Estimates, from a fitted model

Each compound, then its ML-estimated Young's modulus [gigapascals]
Ta₃SiN₀.₃C₀.₇ [Cmcm, No. 63] 337
Y₂BS 140
Hf₂AlOs intermetallic 200
Ti₂Pt₀.₉₂Au₀.₀₈ intermetallic 192
V₀.₁₇La₀.₈₃ intermetallic 39.4
TiNb₄CLi₄ 108
P₀.₁₇Ge₀.₈₃ 104
rubidium copper osmium oxide Rb₃CuOs₂O₉ 42.5
Ho₂TiSe₂O₇ 119
ScI12 12.1
Ti0.4Nb0.6C 510
Na6TeC7N2 33.3
barium cesium molybdenum oxide BaCs₂Mo₂O₈ 37.3
Hf₀.₆₈Ti₀.₃₂ intermetallic 127
Al8Rh5 212
Hg₀.₉₅TmSn₀.₀₅ intermetallic 83
Na₆TlB₂PO₁₀ 66
Ni₀.₁Cu₀.₉ intermetallic 149
Ti0.97V0.03C [Fm-3m] 459
C2Mo5Si 342
GeB2P5 140
In2(FeSi)3 193
PrGe₃Rh 121
Ba₀.₉₂Ni₄Sb₂.₄₄Sn₉.₅₆ 105